These calculated values have been blurred a little, so none is exact

monoclinic HfO2, Al occupying one Hf site in the first coordination shell of the Ti-on-Hf substitution / approximate HSE06 / E(0/-1) − E_VBM 0.91 eV